A fitted model's guesses for materials that may not exist.

| Formula | Space group | Case | Method | Remark | Result |
|---|---|---|---|---|---|
| C<sub>17</sub>H<sub>9</sub>ClN<sub>2</sub>O<sub>2</sub> | Pc, #7 | - | ML-DFT (r2SCAN) | - | electronic contribution to the dielectric constant from r2SCAN 3.42 |
| BaGeO3 | C2/c | Sb on Ge's site, in the growth that favours it most | ML-r2SCAN with HSE06 band edges | further charges may be stable | formation energy (E<sub>F</sub> = E<sub>g</sub>/2) 1.07 eV |
| Ag<sub>3</sub>As<sub>2</sub>K<sub>3</sub> | R-3m, #166 | native arsenic interstitial (As<sub>i</sub>), growth conditions giving the lowest defect formation energy | ML-r2SCAN+rVV10 with HSE06 band edges | further charges may be stable | formation energy (E<sub>F</sub> = E<sub>g</sub>/2) 1.88 eV |
| Ag2Mn2F7 | P21/m | - | ML-DFT (r2SCAN) | - | plasma frequency ω<sub>p</sub> 0.88 eV |
| In0.3125Ga0.6875As/Al0.125Ga0.875As0.875Sb0.125 on InP(001) | - | - | ML-HSE06 with spin–orbit coupling | this method failed a lab check | conduction band discontinuity ΔE<sub>c</sub> (positive if higher in the second layer) 0.28 eV |
| Ba<sub>2</sub>CaO<sub>3</sub> | P-3m1, #164 | (10-12) face, from the bulk band edges | ML-DFT (r2SCAN) | - | ionisation energy 3.49 eV |
| a-Te<sub>0.63</sub>Sb<sub>0.3</sub>As<sub>0.07</sub> | - | - | ML-DFT (r2SCAN) | a learned potential made the glass | low-frequency dielectric constant 41.8 |
| Al<sub>4</sub>Cu<sub>3</sub>Ga<sub>4</sub>Pd | R3m, #160 | - | ML-DFT (r2SCAN) | - | estimated band gap E<sub>g</sub> 0.00 eV |
| AgInSTe | I2<sub>1</sub>2<sub>1</sub>2<sub>1</sub>, #24 | missing sulfur atom (VS), growth conditions giving the lowest defect formation energy | ML-r2SCAN+rVV10 with HSE06 band edges | further charges may be stable | formation energy (E<sub>F</sub> = E<sub>g</sub>/2) 1.30 eV |
| BaLa<sub>2</sub>O<sub>5</sub>Pd | P4/mbm, #127 | nitrogen-for-oxygen substitution (NO) | ML-hybrid DFT (HSE06) | further charges may be stable | charge-state transition level (+/0) referenced to the VBM 1.12 eV |
| HV3O8 | Pnma | (100) surface | ML-DFT (r2SCAN) | - | ionisation energy 8.56 eV |
| CaO<sub>2</sub>Zn | P-1, #2 | evaluated at temperature T = 300 K | ML-DFT (r2SCAN) | - | k<sub>L</sub> (no isotope scattering) 4.5 W/(m·K) |
| Y2Mo3O12 | Pba2 | Mg on Y's site, in the growth that favours it most | ML-r2SCAN with HSE06 band edges | further charges may be stable | formation energy (E<sub>F</sub> = E<sub>g</sub>/2) 1.38 eV |
| Nb<sub>2</sub>Ni<sub>3</sub>S<sub>8</sub> | Pbam, #55 | titanium-for-niobium substitution (TiNb), growth conditions giving the lowest defect formation energy | ML-r2SCAN with HSE06 band edges | further charges may be stable | formation energy (E<sub>F</sub> = E<sub>g</sub>/2) 0.49 eV |
| cubic FeCo(110)/cubic potassium telluride (110) interface, fit 2 | - | - | ML-r2SCAN+rVV10 | this method failed a lab check | separation work 0.97 J/m^2 |
| AgFRaTe | P4/nmm, #129 | strontium-for-silver substitution (SrAg) | ML-DD-RSH-CAM | further charges may be stable | charge-state transition level (+/0) referenced to the VBM 2.65 eV |